Machine-learning estimates, not calculations

Within ML-estimated HSE06 hybrid DFT, C(N)-Naᵢ in AlN is found to have a binding energy (positive if they attract) (C_N(+1) + Na_i(+1) → C_N–Na_i(+2)) of -0.24 eV.